Estimated by a model fitted to DFT

With surrogate r²SCAN, we obtain for V_In-mediated Cd_In diffusion in zinc blende indium phosphide (F-43m, no. 216) (net charge -4) a migration barrier of 1.82 eV.
With ML-r²SCAN, we obtain for migration of the Co interstitial in corundum aluminum oxide (R-3c, no. 167) (doubly positive) a migration barrier of 3.22 eV.